Output of a DFT surrogate for materials that may not exist (not first-principles results)

With ML-DFT (r2SCAN), we obtain for CaRuSn2 [No. 63] a bulk modulus B0 of 78 GPa.
With ML-BEEF-vdW, on RPBE's structures, we obtain for a (100)-oriented surface of F5O2Ti5 [No. 12] a BEEF-vdW adsorption energy of CO of -1.10 eV.